Surrogate-model predictions

m-HfO2, complex of Mn in an interstitial position and H in an interstitial position (Mn_i–H_i) / ML-estimated HSE06 hybrid DFT / binding energy of the complex (positive if bound) for neutral defects 2.13 eV